Machine-learning estimates, not calculations

crystal & case & method & remark & result \\
\hline
monoclinic hafnium oxide & fluorine–niobium complex (F$_{i}$–Nb$_{Hf}$) & ML-HSE06 & shallow levels aren't counted & double acceptor level (-/2-) above E$_{v}$ 4.68 eV \\
β-gallium oxide & cadmium–aluminum complex (CdGa–AlGa) & estimated HSE06 & shallow levels aren't counted & acceptor ionization energy (0/-) 0.95 eV \\